Approximate values: calculated results with some random noise added.

Within the approximate r2SCAN+rVV10 approximation, the unrelaxed interfacial cleavage energy for 1L WSi$_2$N$_4$ contacted by Pd(111) takes the value about 0.11 J/m^2.
[approximate PBE0] The charge-state transition level (2−/6−) referenced to the VBM for the Ta$_\text{Hf}$–F$_\text{O}$ center in ordered Hf$_{0.5}$Zr$_{0.5}$O$_2$ (Pc, ordered mixed crystal) (remark: F_O–Ta_Hf(-6) may not be converged; some electrons of F_O–Ta_Hf(-6) may be the host's own) is about 6.06 eV.
The approximate DFT (r2SCAN) functional places the diffusion activation energy Q for migration of the Cu$_\text{Ir}$–V$_\text{Ir}$ pair in iridium (Ir) (Fm$\bar{3}$m, fcc) at about 3.65 eV.
Note on N$_\text{O}$ in zircon (ZrSiO$_4$): charge-state transition level (1+/0) referenced to the VBM with approximate PBE0 is 1.9 eV.
Modelling the 2D heterostructure SnS/BiTeI (remark: unreliable, as it has next to no gap; this method failed a lab check: barrier for holes) with approximate r2SCAN+rVV10 with HSE06 band edges, one finds that the E$_v$(BiTeI) - E$_v$(SnS) is about -1.7 eV.
As for the Zn$_\text{Ga}$–C$_\text{As}$ center in zinc-blende gallium monoarsenide (F$\bar{4}$3m), the complex binding energy (neutral defects, positive means attraction) with approximate hybrid DFT (HSE06) comes out at -0.02 eV.
The approximate PBE0 functional places the charge-state transition level (1+/1−) referenced to the VBM for the O$_\text{i}$–Zr$_\text{Y}$ center in cubic yttrium sesquioxide (Ia$\bar{3}$) at about 2.37 eV.
Property: Schottky barrier height for holes; system: Pm-3m VRh3(110) on P-4m2 InGaSb2(100) [zincblende (110)] (remark: this method failed a lab check: a barrier's change between two metals on one substrate); approximate r2SCAN+rVV10 with HSE06 band edges value: 0.18 eV.
The approximate DFT (r2SCAN) number for the three-dimensional migration energy of C migration by the vacancy mechanism in Al2O3 (R-3c, corundum, on O's site, paired with a vacancy of O, charge 0) is 2.72 eV.
The approximate HSE06 + SOC functional places the E$_c$(Al$_{0.5625}$Ga$_{0.4375}$Sb) - E$_c$(In$_{0.125}$Ga$_{0.875}$Sb) for the junction between Ga$_{0.875}$In$_{0.125}$Sb and Ga$_{0.4375}$Al$_{0.5625}$Sb (substrate: In$_{0.125}$Ga$_{0.875}$Sb(001)) at about 0.5 eV.
With approximate r2SCAN (VASP, unrelaxed), the impurity segregation energy from the bulk for the boron dopant replacing germanium at site 3 of atomic plane 4 (coordinated by 3 Ge and 1 Si) at the interface between Si$_{0.5}$Ge$_{0.5}$ and amorphous Ti$_{0.50}$(Si,Ge)0.50, sample 3 is about 0.08 eV.
The approximate DFT (r2SCAN) functional places the E$_{rel}$ (lowest found at r = 3.85 Å, q = -1, zero at the nearest pair) for the Mg$_\text{Al}$–La$_\text{Al}$ center in alpha-aluminum(III) oxide at about -0.2 eV.
The approximate hybrid DFT (HSE06) prediction for the E$_c$(GaAs) - E$_c$(Ge) of the GaAs-on-Ge(110) heterojunction is about -0.09 eV.
Within the approximate HSE06 + SOC approximation, the E$_v$(In$_{0.625}$Ga$_{0.375}$Sb) - E$_v$(InAs$_{0.3125}$Sb$_{0.6875}$) for the junction between Ga$_{0.375}$In$_{0.625}$Sb and InSb$_{0.6875}$As$_{0.3125}$ (substrate: InAs$_{0.3125}$Sb$_{0.6875}$(110)) (remark: a layer has next to no gap) takes the value 0.1 eV.
